Estimated by a model fitted to DFT

| Compound | Method | Remark | Result |
|---|---|---|---|
| Al-terminated 211 MAX-structured Nb₂AlC (0001)/Pt (111) interface | surrogate r²SCAN+rVV10 | this method has passed no lab check, and failed one on pairs that react | separation work 5.16 J m⁻² |
| Fm-3m Pt(110) on I4/mcm Pt3Ge(112) | surrogate r²SCAN+rVV10 | - | ideal work of separation (W_sep) 4.17 J m⁻² |
| Ti₂Se (100) [Pnnm]/Mo (100) [Im-3m] | surrogate r²SCAN+rVV10 | - | ideal work of separation (W_sep) 3.98 J m⁻² |
| Pnma Ni2Si(001) on P63/mmc Ti2GaN(0001) | surrogate r²SCAN+rVV10 | - | ideal work of separation (W_sep) 4.79 J m⁻² |
| Nb₂AlC (0001) [P6₃/mmc]/InSe (0001) [R3m] | surrogate r²SCAN+rVV10 | this method failed a lab check: work of separation | ideal work of separation (W_sep) 2.23 J m⁻² |
| V₆Si₅ (110) [Ibam]/BAs (110) [F-43m] | surrogate r²SCAN+rVV10 | this method failed a lab check: work of separation | ideal work of separation (W_sep) 2.25 J m⁻² |
| Pt (111) [Fm-3m]/LaAlO₃ (110) [Pm-3m] | surrogate r²SCAN+rVV10 | this method failed a lab check: work of separation | ideal work of separation (W_sep) 1.49 J m⁻² |
| Cu (111) [Fm-3m]/AgGaS₂ (101) [I-42d] | surrogate r²SCAN+rVV10 | this method failed a lab check: work of separation | ideal work of separation (W_sep) 1.52 J m⁻² |
| SnSe₂ (0001) [P-3m1]/SrZnO₂ (001) [Pnma] | surrogate r²SCAN+rVV10 | - | ideal work of separation (W_sep) 0.52 J m⁻² |
| YB₄ (100) [P4/mbm]/Zr₅Ge₃ (0001) [P6₃/mcm] | surrogate r²SCAN+rVV10 | - | ideal work of separation (W_sep) 3.27 J m⁻² |
| Rb₂S (110) [Fm-3m]/Cu₃TaSe₄ (110) [P-43m] | surrogate r²SCAN+rVV10 | - | ideal work of separation (W_sep) 1.15 J m⁻² |
| BaO₂ (001) [I4/mmm]/La₃TaO₇ (100) [Cmcm] | surrogate r²SCAN+rVV10 | - | ideal work of separation (W_sep) 0.7 J m⁻² |
| P63/m Nb3Te4(10-10) on Cmcm ScGe(111) | surrogate r²SCAN+rVV10 | - | ideal work of separation (W_sep) 1.28 J m⁻² |
| AuSn₄ (010) [Ccce]/Yb (111) [Fm-3m] | surrogate r²SCAN+rVV10 | - | ideal work of separation (W_sep) 1.99 J m⁻² |
| Mo-terminated A15-structured Mo₃Si (001)/W (110) interface | surrogate r²SCAN+rVV10 | this method has passed no lab check, and failed one on pairs that react | separation work 4.49 J m⁻² |
| Pm-3m HfRu(100) on Im-3m W(100) | surrogate r²SCAN+rVV10 | - | ideal work of separation (W_sep) 7.64 J m⁻² |